Task: estimate the ML-r2SCAN+rVV10 result for the TiVI4 bilayer (remark: this method failed a lab check).
Answer: work of separation 0.210 J/m²

Q: What does ML-r2SCAN+rVV10 give for bilayer CuC3OH4I (remark: this method failed a lab check)?
A: The work of separation is 0.223 J/m².

Q: What does ML-r2SCAN+rVV10 give for bilayer As2S3 (group 2) (remark: this method failed a lab check)?
A: The work of separation is 0.261 J/m².

Task: estimate the ML-r2SCAN+rVV10 result for the Nb3SiS6 bilayer (remark: this method failed a lab check).
Answer: work of separation 0.365 J/m²

Task: estimate the ML-r2SCAN+rVV10 result for the Ta2NiSe6 bilayer (remark: this method failed a lab check).
Answer: work of separation 0.336 J/m²

Q: What does ML-r2SCAN+rVV10 give for the PdO2 bilayer (remark: this method failed a lab check)?
A: The work of separation is 0.384 J/m².

Q: What does ML-r2SCAN+rVV10 give for the Zr5As2Te4 bilayer (remark: this method failed a lab check)?
A: The work of separation is 0.382 J/m².

Q: What does ML-r2SCAN+rVV10 give for the NbFeTe2 bilayer (remark: this method failed a lab check)?
A: The work of separation is 0.356 J/m².

Task: estimate the ML-r2SCAN+rVV10 result for the Nb2PdSe6 bilayer (remark: this method failed a lab check).
Answer: work of separation 0.355 J/m²

Q: What does ML-r2SCAN+rVV10 give for the LuF(OH)2 bilayer (remark: this method failed a lab check)?
A: The work of separation is 0.824 J/m².

Q: What does ML-r2SCAN+rVV10 give for the LiAlP2S6 bilayer (remark: this method failed a lab check)?
A: The work of separation is 0.230 J/m².

Task: estimate the ML-r2SCAN+rVV10 result for bilayer MoAg2Se4 (remark: this method failed a lab check).
Answer: work of separation 0.290 J/m²

Task: estimate the ML-r2SCAN+rVV10 result for the Ti2AsS2 bilayer (remark: this method failed a lab check).
Answer: work of separation 0.370 J/m²

Q: What does ML-r2SCAN+rVV10 give for bilayer TaTe4Br (remark: this method failed a lab check)?
A: The work of separation is 0.300 J/m².

Q: What does ML-r2SCAN+rVV10 give for the Hf2FeCl10 bilayer (remark: this method failed a lab check)?
A: The work of separation is 0.209 J/m².

Task: estimate the ML-r2SCAN+rVV10 result for the CdCl2 bilayer (remark: this method failed a lab check).
Answer: work of separation 0.181 J/m²

Q: What does ML-r2SCAN+rVV10 give for bilayer Hf2AsSe2 (remark: this method failed a lab check)?
A: The work of separation is 0.339 J/m².

Q: What does ML-r2SCAN+rVV10 give for the MnI2 bilayer (remark: this method failed a lab check)?
A: The work of separation is 0.198 J/m².

Task: estimate the ML-r2SCAN+rVV10 result for the Nb2GeO4 bilayer (remark: this method failed a lab check).
Answer: work of separation 0.385 J/m²

Q: What does ML-r2SCAN+rVV10 give for bilayer SiP (remark: this method failed a lab check)?
A: The work of separation is 0.255 J/m².

Q: What does ML-r2SCAN+rVV10 give for the GeSeS bilayer (remark: this method failed a lab check)?
A: The work of separation is 0.246 J/m².

Task: estimate the ML-r2SCAN+rVV10 result for bilayer GeP2Te6 (remark: this method failed a lab check).
Answer: work of separation 0.315 J/m²

Task: estimate the ML-r2SCAN+rVV10 result for the Hf3S2 bilayer (remark: this method failed a lab check).
Answer: work of separation 0.496 J/m²

Q: What does ML-r2SCAN+rVV10 give for the MnTe bilayer (remark: this method failed a lab check)?
A: The work of separation is 0.318 J/m².